Estimated by a model fitted to DFT

Formula	Method	Remark	Work of separation [J/m²]
hexagonal YSi$_2$ (10$\bar{1}$0)/ZnAl$_2$Te$_4$ (100) interface	ML-r2SCAN+rVV10	this method failed a lab check: work of separation	0.23
Ti$_3$Al (0001)/Ge$_2$ON$_2$ (110) interface	ML-r2SCAN+rVV10	this method failed a lab check: work of separation	3.16
AuBr (001)/YSF (10$\bar{1}$0) interface	ML-r2SCAN+rVV10	-	0.15
Er (0001)/ZrW$_2$ (111) interface	ML-r2SCAN+rVV10	-	4
TiSi$_2$ (001) [Cmcm]/P (010) interface	ML-r2SCAN+rVV10	this method failed a lab check: work of separation	0.73
Pt$_3$Ge (101)/tetragonal MoO$_2$ (100) interface	ML-r2SCAN+rVV10	-	1.36
Re (0001)/N-terminated Ti$_3$AlN (001)	ML-r2SCAN+rVV10	this method has passed no lab check, and failed one on pairs that react	4.1
Ni$_3$Si (100)/Ba$_2$ZnBi$_2$ (010) interface	ML-r2SCAN+rVV10	this method failed a lab check: work of separation	1.9